Q: What does ML-DFT (r2SCAN) give for Ta3Se4 (space group P63/m) (remark: without LO-TO splitting)?
A: The highest zone-center phonon is 264 cm⁻¹.